Learned estimates of DFT results for known or invented materials.

When P4/nmm LaOF(100) on P4mm BaTiO3(210) is calculated with ML-r2SCAN+rVV10 with HSE06 band edges, the valence offset (film less substrate) is -0.60 eV.
When a bilayer of InGeTe is calculated with ML-r2SCAN+rVV10 (remark: this method failed a lab check), the work of separation is 0.253 J/m².
When oxygen vacancy diffusion in lanthanum orthoferrite in #167 (ion charge: -2, path: the easiest) is calculated with ML-r2SCAN on a learned potential's paths, the migration barrier is 0.54 eV.
We ran ML-r2SCAN meta-GGA on Sc3CoPd in Fmmm and found that its predicted band gap is 0.00 eV.
When the LaPt5/β-Ga2O3(001) interface is calculated with ML-r2SCAN with HSE06 band edges (remark: this method failed a lab check), the electron barrier is 0.62 eV.
We ran ML-r2SCAN with HSE06 band edges on a manganese-on-palladium substitution (Mn_Pd) in Ba2Mg2NbSb3Pd in #8 (in the growth limit that most favours this defect) (remark: further charges may be stable) and found that its formation energy with Fermi level in mid gap is 0.52 eV.
We ran ML-HSE06 hybrid DFT on the (100) surface of lanthanum vanadate in #12 (from the bulk band edges) and found that its ionization potential is 8.63 eV.
We ran ML-r2SCAN meta-GGA on Co5PtAl6 in Cmmm and found that its shear modulus is 118 GPa.
We ran ML-r2SCAN+rVV10 with HSE06 band edges on TiB(001) [Pnma] on a CuInS2(101) [I-42d] substrate (remark: this method failed a lab check) and found that its electron barrier is 0.19 eV.
We ran ML-r2SCAN on a learned potential's paths on copper vacancy diffusion in SrCu2O2 in #141 (ion charge: 1, path: the easiest) and found that its migration barrier is 0.68 eV.
When the CeO2(110) [Fm-3m]/Y2SiO5(20-1) [C2/c] interface is calculated with ML-r2SCAN+rVV10 with HSE06 band edges, the valence offset (film less substrate) is -0.01 eV.
When ThNi2(0001) [P6/mmm] on a BaCu2S2(001) [Pnma] substrate is calculated with ML-r2SCAN+rVV10 with HSE06 band edges (remark: this method failed a lab check), the electron barrier is 1.36 eV.
When non-crystalline Al-Si-Ta-O (cation ratio Al:Si:Ta = 57:23:20) is calculated with ML-r2SCAN meta-GGA (remark: a learned potential made the glass), the formation energy is -3.03 eV/atom.
We ran ML-r2SCAN meta-GGA on the (20-1) surface of Sb4In3Ga(SeO4)8 in #12 and found that its ionization potential is 6.95 eV.
When ThCo2P2 in #129 is calculated with ML-r2SCAN meta-GGA (remark: without LO-TO splitting), the highest zone-center phonon is 386 cm-1.
When RhSeCl in #156 is calculated with ML-r2SCAN+rVV10, the electron effective mass is 0.98 m_e.